These calculated values have been blurred a little, so none is exact

approximate HSE06 gives the H_i defect adjacent to a single B vacancy in cubic BAs a binding energy for E_F pinned at mid-gap of 2.48 eV.
approximate HSE06 predicts that N at a site normally held by O and the Zn_Ga substitutional defect on neighbouring sites in β-Ga2O3 (space group C2/m) has a stabilization energy of the pair in N_O(+1) + Zn_Ga(-1) → N_O–Zn_Ga(0) of 0.7 eV.
approximate HSE06 gives the Ta_Hf substitutional defect and the C_O substitutional defect on neighbouring sites in polar orthorhombic HfO2 a binding energy for C_O(-2) + Ta_Hf(+1) → C_O–Ta_Hf(-1) of 1.33 eV.
approximate HSE06 gives a nearest-neighbor pair of Sc replacing a Si atom and Be in place of one Si atom in 4H-SiC (remark: Be_Si–Sc_Si can rearrange into a lower defect) a stabilization energy of the pair in Be_Si(-2) + Sc_Si(-1) → Be_Si–Sc_Si(-3) of -0.8 eV.
approximate HSE06 gives F on S's site next to interstitial H in 2H-MoS2 a binding energy (positive if they attract) (F_S(0) + H_i(-1) → F_S–H_i(-1)) of 0.99 eV.
approximate HSE06 predicts that a nearest-neighbor pair of the Al vacancy and C at an Al site in α-Al2O3 (remark: C_Al–v_Al(-5) may not be converged; the host may rearrange around C_Al(-2); v_Al can rearrange into a lower defect) has a binding energy (positive if they attract) (C_Al(-2) + v_Al(-3) → C_Al–v_Al(-5)) of -0.94 eV.
approximate HSE06 predicts that the O interstitial with N substituting for Si as its nearest neighbour in diamond cubic Si has a stabilization energy of the pair in N_Si(-1) + O_i(0) → N_Si–O_i(-1) of 0.77 eV.
approximate HSE06 predicts that Ta at a Zr site paired with interstitial O in monoclinic ZrO2 has a binding energy (Fermi level at mid-gap) of 0.59 eV.
approximate HSE06 gives an oxygen atom occupying a nitrogen site paired with a missing silicon atom in orthorhombic Si2N2O (remark: O_N–v_Si can rearrange into a lower defect; v_Si(-3) may not be converged; v_Si can rearrange into a lower defect) a charge-conserving binding energy for O_N(+1) + v_Si(-3) → O_N–v_Si(-2) of 4.23 eV.
approximate HSE06 predicts that a complex of a vacancy on the N sublattice and C at a site normally held by N at nearest-neighbour separation in h-BN (space group P63/mmc) (remark: C_N–v_N(+2) has rearranged away from the named sites) has a fixed-charge binding energy (q = +2) of 0.73 eV.
approximate HSE06 gives P at a site normally held by C as a nearest neighbour of substitutional N on the C site in diamond (C) a pair binding energy (N_C(-1) + P_C(+1) → N_C–P_C(0)) of 2.42 eV.
approximate HSE06 predicts that Ti at a site normally held by Hf in the first coordination shell of Al substituting for Zr in Hf0.5Zr0.5O2 in hafnia's polar orthorhombic form, with Hf and Zr in alternate (001) planes (remark: the host may rearrange around Al_Zr–Ti_Hf(+1)) has a fixed-charge binding energy (q = +1) of -0.06 eV.
approximate HSE06 gives the Te_Sb substitutional defect as a nearest neighbour of Te substituting for Sb in cubic GaSb a binding energy (positive if they attract) (Te_Sb(+1) + Te_Sb(+1) → Te_Sb–Te_Sb(+2)) of -0.53 eV.
approximate HSE06 predicts that the V_Cu-V_O pair in cuprite Cu2O has a binding energy of the complex formed via v_Cu(-1) + v_O(0) → v_Cu–v_O(-1) of -0.26 eV.
approximate HSE06 gives F in place of one O atom next to a vacancy on the O site in α-quartz SiO2 (remark: the host may rearrange around F_O(0)) a neutral complex dissociation energy of 1.06 eV.
approximate HSE06 predicts that Al on the Ga sublattice next to one Al atom in place of a host Zn atom in InGaZnO4 (space group P2/m) (an ordered alloy) has a binding energy when E_F lies at mid-gap of -0.03 eV.
approximate HSE06 predicts that the 1NN complex of substitutional Be on the Ga site with the Mg-on-Ga substitution in zinc-blende GaAs has a stabilization energy of the pair in Be_Ga(-1) + Mg_Ga(-1) → Be_Ga–Mg_Ga(-2) of -0.31 eV.
approximate HSE06 gives the V_Si-H_i pair in ZrSiO4 (space group I41/amd) (remark: the host may rearrange around v_Si–H_i(+1); v_Si(0) can rearrange into a lower defect; the host may rearrange around v_Si(0); v_Si can rearrange into a lower defect) a binding energy of the +1 complex of 2.45 eV.
approximate HSE06 predicts that As on the Si site next to a F interstitial in SiGe, ordered as zinc blende (the real alloy is random) (remark: F_i can rearrange into a lower defect) has a binding energy (positive if they attract) (Fermi level at mid-gap) of 0.27 eV.
approximate HSE06 predicts that a nearest-neighbor pair of zirconium at a lanthanum site and germanium substituting for lanthanum in hexagonal La2O3 (space group P-3m1) has a Fermi-level-dependent binding energy at the conduction band's bottom of 0.11 eV.
approximate HSE06 gives the C_Ga-C_Ga complex in wurtzite GaN a binding energy (positive if they attract) (C_Ga(+1) + C_Ga(+1) + 4 e⁻ → C_Ga–C_Ga(-2)) of 2.43 eV.
approximate HSE06 predicts that the 1NN complex of Al at a site normally held by Ge with Al substituting for Ge in alpha-quartz GeO2 (space group P3121) has an energy lowering upon pairing, Al_Ge(-1) + Al_Ge(-1) → Al_Ge–Al_Ge(-2) of -0.9 eV.
approximate HSE06 predicts that Si on the Ga sublattice with a vacancy on the Ga sublattice as its nearest neighbour in zinc-blende GaP (space group F-43m) (remark: Si_Ga–v_Ga can rearrange into a lower defect; v_Ga can rearrange into a lower defect) has an association energy for Si_Ga(+1) + v_Ga(-1) → Si_Ga–v_Ga(0) of 0.27 eV.
approximate HSE06 gives the O_i-O_i complex in bixbyite Y2O3 (remark: O_i–O_i(-4) is lower with its parts further apart) a complex binding energy for total charge -4 of -1.64 eV.